Estimates, from a fitted model

# ML-estimated elastic constant C12 [GPa]; ML-estimated T_m [kelvins]
LiSrF3 = 42 1239
K0.7Ag0.3I = 10 739
Mg0.1Pb0.9F2 = 40 971
As0.87Mo0.13 (Im-3m) = 49 1006
GeRh3 = 180 1650
Na4Ge5O12 = 53 1281
SmNi2B2C = 140 1940
CsKCl2 = 7.9 924
Zr0.04Hf0.96Ga1.97 = 72 1543
FeH3 (iron trihydride) = 54 793
Mg0.6Ca0.4O = 78 2498
Bi0.5Cr1.5Se3 (R-3m) = 34 1338
MgCuNi2 = 100 1241
Se0.61S0.39 = 5.3 414
Al0.75Pt3.25 = 210 1716
Rb2TeBr3.39Cl2.61 = 11 901
SrZnCuClF5 = 46 1152
Co3.4Mo9.6 = 170 1949
Na2SrO2 = 34 1689
Fe2Mg = 68 1360